* ZnS (P63mc), neutral S vacancy, S-rich: ML-r2SCAN meta-GGA unrelaxed formation energy 4.65 eV
* Pa3In (Pm-3n, no. 223), neutral Pa-site vacancy, Pa-rich conditions: ML-r2SCAN meta-GGA unrelaxed formation energy 1.78 eV